Rough figures, taken from calculations and perturbed at random

crystal & symmetry & system & functional & remark & result \\
\hline
HfZrO4 & Pc & Y occupying one Zr site with the Ti-on-Hf substitution as its nearest neighbour, an ordered alloy & approximate HSE06 & - & binding energy (positive if they attract) (Ti_Hf(-2) + Y_Zr(-1) → Ti_Hf–Y_Zr(-3)) -0.41 eV \\
zinc-blende GaAs & - & Si replacing a Ga atom next to a missing As atom & approximate HSE06 & Si_Ga–v_As(-1) can rearrange into a lower defect; Si_Ga–v_As can rearrange into a lower defect; v_As can rearrange into a lower defect & binding energy of the complex formed via Si_Ga(+1) + v_As(-1) + e⁻ → Si_Ga–v_As(-1) 0.45 eV \\